Estimates from a network trained on simulations for real and hypothetical materials (not simulated directly)

When a Ba_Rb center in rubidium chloroplatinate (Fm-3m) (defect formation energy minimized over growth conditions) is calculated with ML-r2SCAN+rVV10 with HSE06 band edges (remark: further charges may be stable), the formation energy with Fermi level in mid gap is -0.12 eV.
We ran ML-r2SCAN+rVV10 with HSE06 band edges on the tetragonal SrS2 (001)/tetragonal TlInTe2 (110) heterointerface and found that its valence offset (film less substrate) is -1.10 eV.
We ran ML-r2SCAN+rVV10 on a learned potential's paths on interstitial aluminum diffusion in GaAlSb2 (P-4m2) (ion charge: 3, path: the easiest) and found that its migration barrier is 0.66 eV.
We ran ML-DFT-r2SCAN on Rh5P3 (Cmcm) and found that its shear modulus is 66 GPa.
When an O_N center in monoammine lithium borohydride (Pnma) is calculated with ML-DFT-HSE06 (remark: further charges may be stable), the transition level above valence band (0/-1) is 4.88 eV.
When SrMnPt2 (Cmmm) is calculated with ML-DFT-PBEsol, the bulk modulus is 108 GPa.
We ran ML-r2SCAN+rVV10 on Al0.58Hf0.32Ti0.1O1.71 glass (remark: a learned potential made the glass) and found that its density is 5.70 g/cm³.
When Ca3SnTi8F40 (Cm) is calculated with ML-PBE0, the static dielectric constant is 10.4.